Li3In(BO3)2 [P21/c]; ML-r2SCAN meta-GGA; effective mass of a hole (m*_h) 5 m_0
V (110)/Ga2O3 (01−12) (corundum structure) interface; ML-r²SCAN+rVV10 with HSE06 band edges; n-SBH 0.5 eV
K4CeCd3Cl16 [Cccm, orthorhombic], native Cl interstitial (Cl_{i}); ML-HSE06 hybrid DFT (remark: further charges may be stable); acceptor ionization energy (0/-1) 1.4 eV
V2FeNi [I4/mmm, tetragonal]; ML-DFT (PBEsol); bulk resistivity at room temperature 25 μΩ·cm
In0.5625Al0.4375As0.3125P0.6875–Al0.4375Ga0.5625As0.25Sb0.75 heterointerface (substrate: MgSe(110)); ML-HSE06+SOC (remark: this method failed a lab check); ΔE_c (Al0.4375Ga0.5625As0.25Sb0.75 relative to In0.5625Al0.4375As0.3125P0.6875) 0.3 eV
body-centered tetragonal In (101)/tetragonal Ga2AsP (100) [zincblende (110)] interface; ML-r²SCAN+rVV10 (remark: this method failed a lab check); work of separation (WoS) 0.9 J/m²
MgS–InP heterointerface (substrate: InP(001)); ML-HSE06+SOC (remark: this method failed a lab check); ΔE_c (InP relative to MgS) -0.9 eV
SmScCuSiPt [I4/mmm, tetragonal]; ML-r2SCAN meta-GGA; modulus of rigidity 50 GPa
Ag6Cu3F14 [P3]; ML-HSE06 hybrid DFT; predicted bandgap energy 0.1 eV
Ta2B on β-Ga2O3(100); ML-r2SCAN meta-GGA; interfacial energy 0.1 J/m²
Rb2PdBr6 [Fm-3m, cubic]; ML-r²SCAN+rVV10 (remark: without LO-TO splitting); highest-frequency Γ mode without LO–TO splitting 244 1/cm
HfAlGa3Ag14Sn [Cmm2, orthorhombic], (010)-oriented surface; ML-r2SCAN meta-GGA; electron work function 4.4 eV